Neural-network predictions for materials that may not exist.

Q: What does ML-r2SCAN give for a dilute Mn solute in A15 Mo?
A: The heat of solution from its element is 0.25 eV.

Task: estimate the ML-r2SCAN result for a dilute Ti solute in Ni (space group No. 229).
Answer: heat of solution from its element -1.52 eV

Q: What does ML-r2SCAN give for a dilute Zr solute in face-centered cubic Mg?
A: The heat of solution from its element is 0.59 eV.

Q: What does ML-r2SCAN give for a dilute Mg solute in Ir (space group Fm-3m)?
A: The heat of solution from its element is -0.77 eV.

Q: What does ML-r2SCAN give for a dilute Cu solute in Hf (space group No. 194)?
A: The heat of solution from its element is 0.66 eV.

Task: estimate the ML-r2SCAN result for a dilute Fe solute in Ta (space group No. 229).
Answer: heat of solution from its element 0.37 eV

Q: What does ML-r2SCAN give for a dilute Mo solute in face-centered cubic Rh?
A: The heat of solution from its element is -1.04 eV.

Q: What does ML-r2SCAN give for a dilute Al solute in Ti (space group No. 194)?
A: The heat of solution from its element is -1.01 eV.

Task: estimate the ML-r2SCAN+rVV10 result for a dilute Mn solute in Sb (space group No. 166).
Answer: heat of solution from its element 0.63 eV

Task: estimate the ML-r2SCAN result for a dilute Ti solute in Sc (space group No. 194).
Answer: heat of solution from its element 0.48 eV

Task: estimate the ML-r2SCAN result for a dilute Bi solute in Sn (space group No. 141).
Answer: heat of solution from its element 0.23 eV